Values estimated by a neural network (not simulated directly):

| formula | theory | remark | electron barrier [eV] |
|---|---|---|---|
| ruthenium dioxide/aluminum nitride (000-1) | ML-r2SCAN with HSE06 band edges | this method failed a lab check | 4.1 |
| NiSi2 on 4H-SiC(000-1) | ML-r2SCAN with HSE06 band edges | this method failed a lab check | 1.3 |
| yttrium dodecaboride/6H-SiC(000-1) | ML-r2SCAN with HSE06 band edges | this method failed a lab check | 1.8 |
| diplatinum silicide/3C-SiC(110) | ML-r2SCAN with HSE06 band edges | this method failed a lab check | 0.5 |